Machine-learning estimates for known or invented materials.

- RhPt2Cu [Cmmm]: ML-r²SCAN, quasi-harmonic to first order average linear CTE at 300 K (r2SCAN) 10 10⁻⁶/K
- Al2O3–Re3Sr interface: ML-r2SCAN (remark: a learned potential made the glass) work per unit area to separate the interface without relaxation 1.9 J/m^2
- C24H24CoN6O4 [P-1]: ML-r²SCAN+rVV10 shear modulus G 7 GPa
- potassium metaniobate (KNbO3) [Pnma]: ML-r2SCAN (remark: without LO-TO splitting) highest-frequency Γ mode without LO–TO splitting 898 cm-1
- Rh2Ti3Se7Te(1 1 -1) surface [Cm]: ML-RPBE energy of adsorption of CO (GGA-RPBE) -1.1 eV
- SrPt3Rh4O12 [Im-3]: ML-r2SCAN free-carrier plasma frequency 1.8 eV
- Sr2Zr7O16(1 1 0) surface [Cmm2], from the bulk band edges: ML-HSE06 ionisation energy 6.9 eV
- amorphous Si51B40Al9 oxide: ML-r²SCAN+rVV10 (remark: a learned potential made the glass) density ρ 2.1 g/cm3
- Ru alloyed with In (T = 550 K): ML-r2SCAN grain boundary segregation free energy -0.7 eV
- R32 Ni3Se2(10-11) on R-3m CuFeO2(01-12): ML-r²SCAN+rVV10 with HSE06 band edges (remark: this method failed a lab check) n-SBH 0.8 eV
- BePd on GaAs(110): ML-r²SCAN with HSE06 band edges (remark: this method failed a lab check) n-SBH 0.6 eV
- β-W(100)/cubic Cs2SnCl6(100) interface: ML-r²SCAN+rVV10 with HSE06 band edges (remark: this method failed a lab check) n-SBH 0.7 eV
- La5B3 [I4/mcm], neutral La vacancy (VLa), La-rich: ML-r2SCAN formation enthalpy 1.0 eV
- PbTh3S8(2 1 -1) surface [P4/nbm]: ML-r2SCAN ionisation energy 5.8 eV
- BaZrSi2O7 [P2_1/c]: ML-r2SCAN valence-band hole effective mass 6 mₑ
- Si-Ti-O-N glass (cation ratio Si:Ti = 60:40, N/(N+O) = 0.23): an ML model of a learned potential density ρ 3.0 g/cm3
- Si-Al-O-N glass (cation ratio Si:Al = 89:11, N/(N+O) = 0.1): an ML model of a learned potential density ρ 2.3 g/cm3
- Si0.72Zr0.22B0.06Ox glass: ML-r²SCAN+rVV10 (remark: a learned potential made the glass) elastic modulus (E) 64 GPa
- VNi12Ge3 [P4/mmm]: ML-r2SCAN bulk modulus B 220 GPa
- Si-Sr-Ca-O-N glass (cation ratio Si:Sr:Ca = 59:33:8, N/(N+O) = 0.15): ML-r²SCAN+rVV10 (remark: a learned potential made the glass) formation energy E_f -2.9 eV/atom
- bromine(III) fluoride (BrF3) [Pnma], (0 0 1) surface: ML-r²SCAN+rVV10 ionisation energy 8.5 eV
- Ca2Zr3C2O3 [R-3m]: ML-r2SCAN predicted bandgap 0.0 eV
- tetragonal PrOCl(001) on cubic AlAs(110), lattice match 2: ML-r²SCAN+rVV10 with HSE06 band edges (remark: 4f levels left out) hole barrier from PrOCl into AlAs -2.6 eV
- Tl2NdCl5(0 0 1) surface [Pnma]: ML-r²SCAN+rVV10 (remark: 4f levels left out) ionisation energy 6.5 eV
- β-Al0.5Ga1.5O3/β-Al0.5In0.5GaO3 on β-Ga2O3(−201): an ML model of a dielectric-dependent hybrid+SOC (remark: this method failed a lab check) hole barrier from β-Al0.5Ga1.5O3 into β-Al0.5In0.5GaO3 -0.4 eV
- film of TaB2 on In2AsP(001): ML-r2SCAN γ_int 1.2 J/m^2
- Bi–Ge–Sb–P glass (22 at.% Bi, 25 at.% Ge, 42 at.% Sb and 11 at.% P): ML-r²SCAN+rVV10 (remark: a learned potential made the glass) formation energy E_f 0.1 eV/atom
- Y2Co2In [Cmmm], (001) surface: ML-r2SCAN vacuum work function 3.4 eV
- La2ScCrSe6 [P2_1/c]: ML-HSE06 predicted bandgap 1.3 eV
- La3Co3Re2Ni4Sn(1 2 1) surface [P2/c]: ML-r2SCAN vacuum work function 3.6 eV
- amorphous Sb48Y43Sc9 oxide: ML-r2SCAN (remark: a learned potential made the glass) energy of formation -2.7 eV/atom
- TaVPt [Cmcm]: ML-r2SCAN E_f -0.5 eV/atom